At the ML-r²SCAN+rVV10 level, a two-layer HfSeTe slab (remark: this method failed a lab check) shows a W_sep of 0.292 J/m².

According to ML-r²SCAN+rVV10, bilayer MnSb2Se4 (remark: this method failed a lab check) has a W_sep of 0.307 J/m².

At the ML-r²SCAN+rVV10 level, a two-layer FeTe2 slab (remark: this method failed a lab check) shows a W_sep of 0.446 J/m².

According to ML-r²SCAN+rVV10, bilayer Ni3SeCl7 (remark: this method failed a lab check) has a W_sep of 0.245 J/m².

At the ML-r²SCAN+rVV10 level, bilayer NbNi2Te2 (remark: this method failed a lab check) shows a W_sep of 0.376 J/m².

According to ML-r²SCAN+rVV10, bilayer La2TeBr2 (remark: this method failed a lab check) has a W_sep of 0.212 J/m².

At the ML-r²SCAN+rVV10 level, bilayer Ca2N (remark: this method failed a lab check) shows a W_sep of 0.504 J/m².

According to ML-r²SCAN+rVV10, a two-layer Nb3GeSe6 slab (remark: this method failed a lab check) has a W_sep of 0.372 J/m².

According to ML-r²SCAN+rVV10, bilayer LuTe3 (remark: this method failed a lab check) has a W_sep of 0.391 J/m².

At the ML-r²SCAN+rVV10 level, a two-layer CrTiTe3 slab (remark: this method failed a lab check) shows a W_sep of 0.337 J/m².

At the ML-r²SCAN+rVV10 level, bilayer SnSe (remark: this method failed a lab check) shows a W_sep of 0.494 J/m².

According to ML-r²SCAN+rVV10, a two-layer PdAsS slab (remark: this method failed a lab check) has a W_sep of 0.458 J/m².

At the ML-r²SCAN+rVV10 level, a two-layer FeSiTe3 slab (remark: this method failed a lab check) shows a W_sep of 0.293 J/m².

According to ML-r²SCAN+rVV10, a two-layer TiTe5 slab (remark: this method failed a lab check) has a W_sep of 0.291 J/m².

At the ML-r²SCAN+rVV10 level, a two-layer SrCl2O4 slab (remark: this method failed a lab check) shows a W_sep of 0.317 J/m².

At the ML-r²SCAN+rVV10 level, bilayer Mo3Br4Cl (remark: this method failed a lab check) shows a W_sep of 0.237 J/m².

At the ML-r²SCAN+rVV10 level, a two-layer NbGe2S2 slab (remark: this method failed a lab check) shows a W_sep of 0.366 J/m².

At the ML-r²SCAN+rVV10 level, a two-layer BiAsTe3 slab (remark: this method failed a lab check) shows a W_sep of 0.321 J/m².

According to ML-r²SCAN+rVV10, a two-layer CoI2O6 slab (remark: this method failed a lab check) has a W_sep of 0.732 J/m².

At the ML-r²SCAN+rVV10 level, bilayer NaSnPO3F(OH) (remark: this method failed a lab check) shows a W_sep of 0.565 J/m².

At the ML-r²SCAN+rVV10 level, bilayer TaOCl2 (remark: this method failed a lab check) shows a W_sep of 0.227 J/m².

At the ML-r²SCAN+rVV10 level, a two-layer Cu2Se3O10 slab (remark: this method failed a lab check) shows a W_sep of 0.394 J/m².

At the ML-r²SCAN+rVV10 level, bilayer RbBiO2 (remark: this method failed a lab check) shows a W_sep of 0.347 J/m².

At the ML-r²SCAN+rVV10 level, bilayer CsHg5Cl11 (remark: this method failed a lab check) shows a W_sep of 0.375 J/m².

According to ML-r²SCAN+rVV10, a two-layer Nb2GeTe4 slab (remark: this method failed a lab check) has a W_sep of 0.328 J/m².

According to ML-r²SCAN+rVV10, bilayer Nb3TeI7 (remark: this method failed a lab check) has a W_sep of 0.259 J/m².

At the ML-r²SCAN+rVV10 level, a two-layer BiSeCl slab (remark: this method failed a lab check) shows a W_sep of 0.247 J/m².

At the ML-r²SCAN+rVV10 level, a two-layer Sb2SeS2 slab (remark: this method failed a lab check) shows a W_sep of 0.287 J/m².

At the ML-r²SCAN+rVV10 level, a two-layer AlTe slab (remark: this method failed a lab check) shows a W_sep of 0.215 J/m².

At the ML-r²SCAN+rVV10 level, bilayer NiBr (remark: this method failed a lab check) shows a W_sep of 0.261 J/m².

According to ML-r²SCAN+rVV10, a two-layer TiSe2 slab (remark: this method failed a lab check) has a W_sep of 0.329 J/m².

According to ML-r²SCAN+rVV10, a two-layer MnP2S6 slab (remark: this method failed a lab check) has a W_sep of 0.250 J/m².